Estimated by a model fitted to DFT

Calculations on the Fd-3m YPt2(110)/Fm-3m InTe(110) interface with ML-r2SCAN+rVV10 yield an interfacial work of separation of 1.77 J m-2. With ML-r2SCAN+rVV10, we obtain for the Fd-3m ZrMo2(100)/P63/mmc Pm(0001) interface an interfacial work of separation of 3.13 J m-2. With ML-r2SCAN+rVV10, we obtain for a film of Re(0001) on SrHfO3(001) (remark: this method failed a lab check: a work of adhesion's change between two substrates) an interfacial work of separation of 1.62 J m-2. Calculations on the Pnma SnS(100)/F-43m AlSb(111)B interface with ML-r2SCAN+rVV10 yield an interfacial work of separation of 0.65 J m-2. With ML-r2SCAN+rVV10, we obtain for the Pa-3 PtP2(100)/P4mm BaTiO3(100) interface an interfacial work of separation of 1.38 J m-2. Calculations on Pnma PdSi(011) on Fm-3m Pd(111) with ML-r2SCAN+rVV10 yield an interfacial work of separation of 3.77 J m-2. Calculations on the Pm-3m FeCo(110)/I4/mcm KInTe2(100) interface with ML-r2SCAN+rVV10 (remark: this method failed a lab check: work of separation) yield an interfacial work of separation of 1.41 J m-2. With ML-r2SCAN+rVV10, we obtain for Pm-3m PaIr3(111) on P63/mmc Ti2InN(0001) an interfacial work of separation of 5.06 J m-2. With ML-r2SCAN+rVV10, we obtain for the P63/mmc Co(0001)/I41/amd Sn(110) interface an interfacial work of separation of 2.43 J m-2. Calculations on the I4/mmm WSi2(001)/Pnnm RuAs2(101) interface with ML-r2SCAN+rVV10 (remark: this method failed a lab check: work of separation) yield an interfacial work of separation of 3.16 J m-2. With ML-r2SCAN+rVV10, we obtain for Fm-3m CeO2(110) on Amm2 BaTiO3(010) an interfacial work of separation of 1.39 J m-2. With ML-r2SCAN+rVV10, we obtain for Pm-3m NdB6(111) on Pnnm FeP2(001) (remark: this method failed a lab check: work of separation) an interfacial work of separation of 2.15 J m-2. Calculations on the Pm-3m TbZn(110)/P4/mmm TiAlN2(110) [rock salt (100)] interface with ML-r2SCAN+rVV10 yield an interfacial work of separation of 1.85 J m-2. With ML-r2SCAN+rVV10, we obtain for the P4/mmm TiAl(110)/I4/m Ti4O5(100) interface an interfacial work of separation of 2.43 J m-2. Calculations on a film of Li(110) on LiCl(110) with ML-r2SCAN+rVV10 (remark: this method failed a lab check: a work of adhesion's change between two substrates) yield an interfacial work of separation of 0.54 J m-2. Calculations on the Fm-3m Ag(100)/I4/mmm CsAuCl3(112) interface with ML-r2SCAN+rVV10 (remark: this method failed a lab check: work of separation) yield an interfacial work of separation of 0.91 J m-2. Calculations on the Pm-3m RbGeI3(100)/I4/mmm Ba3In2O6(001) interface with ML-r2SCAN+rVV10 yield an interfacial work of separation of 0.56 J m-2. Calculations on the P63/mmc Hf2S(0001)/Fm-3m YH2(111) interface with ML-r2SCAN+rVV10 yield an interfacial work of separation of 2.25 J m-2. With ML-r2SCAN+rVV10, we obtain for the I4/m Nb4N5(001)/P21 HfZrO4(001) [ferroelectric hafnia (100)] interface (remark: this method failed a lab check: work of separation) an interfacial work of separation of 2.22 J m-2. With ML-r2SCAN+rVV10, we obtain for the R-3 CaSnO3(01-12)/P212121 BaSiO3(001) interface an interfacial work of separation of 1.03 J m-2. With ML-r2SCAN+rVV10, we obtain for the Fd-3m LaRu2(110)/P42/n Zr3Si(110) interface an interfacial work of separation of 4.34 J m-2. Calculations on the Pm-3m NdCd(100)/Pm-3m KHgF3(110) interface with ML-r2SCAN+rVV10 (remark: this method failed a lab check: work of separation) yield an interfacial work of separation of 4.36 J m-2. With ML-r2SCAN+rVV10, we obtain for a film of Li(110) on MoC(10−11) (remark: this method has passed no lab check, and failed one on pairs that react) an interfacial work of separation of 2.09 J m-2. Calculations on P4/nmm CuMnAs(100) on Pmn21 Cu3PSe4(010) with ML-r2SCAN+rVV10 (remark: this method failed a lab check: work of separation) yield an interfacial work of separation of 1.52 J m-2. With ML-r2SCAN+rVV10, we obtain for P-6m2 ZrTe(11-20) on Fm-3m BaF2(111) (remark: this method failed a lab check: work of separation) an interfacial work of separation of 0.83 J m-2. With ML-r2SCAN+rVV10, we obtain for the Pmmn Ag3Sn(100)/Fd-3m LaNi2(111) interface an interfacial work of separation of 2 J m-2. Calculations on the I4/mmm In(101)/I4/m Ti5Se4(110) interface with ML-r2SCAN+rVV10 yield an interfacial work of separation of 0.91 J m-2. With ML-r2SCAN+rVV10, we obtain for Im-3m Na(100) on I4/mmm BaO2(001) (remark: this method failed a lab check: work of separation) an interfacial work of separation of 0.52 J m-2. With ML-r2SCAN+rVV10, we obtain for the P4/mmm SrNb4O6(001)/Pm-3m YZn(100) interface an interfacial work of separation of 1.91 J m-2. Calculations on Pbam Ti9Se2(010) on P63/mmc Be(0001) with ML-r2SCAN+rVV10 yield an interfacial work of separation of 2.15 J m-2. Calculations on the Fm-3m Ca(100)/P-62m SrP(10-10) interface with ML-r2SCAN+rVV10 (remark: this method failed a lab check: work of separation) yield an interfacial work of separation of 1.15 J m-2. With ML-r2SCAN+rVV10, we obtain for the I4/m Ti5Se4(110)/Pm-3m HoTl(111) interface an interfacial work of separation of 1.37 J m-2.